Machine-learning estimates, not calculations

Formula & Symmetry & System & Functional & Complex binding energy, Hf_Si(0) + Li_i(-1) → Hf_Si–Li_i(-1) [eV] \\
\hline
beta-Si3N4 & P63/m & Hf on Si's site next to interstitial Li & ML-HSE06 & 1.65 \\